Machine-learning estimates, not calculations

At the ML-HSE06 level, Au at a site normally held by C directly beside the O-on-Si substitution in 3C-SiC (remark: shallow levels aren't counted) shows a 0/-1 thermodynamic level below the CBM of 0.96 eV.
At the surrogate r2SCAN level, Cu migration by the interstitial mechanism in YF3 [Pnma] (orthorhombic, charge +1) shows a migration barrier of 1.13 eV.